These calculated values have been blurred a little, so none is exact

With approximate HSE06, we obtain for Sr substituting for Hf adjacent to Sn substituting for Hf (Sr_Hf–Sn_Hf) in m-HfO2 (remark: some electrons of Sn_Hf–Sr_Hf(-4) may be the host's own) a charge-state transition level (2−/4−) referenced to the VBM of 5.02 eV.
With approximate HSE06, we obtain for Cl on O's site next to a vacancy of Al in α-Al2O3 in R-3c (remark: Cl_O–v_Al can rearrange into a lower defect; v_Al can rearrange into a lower defect) a binding energy Eb (Cl_O^+ + V_Al^0 -> (Cl_O-V_Al)^+, positive = bound) of 2.71 eV.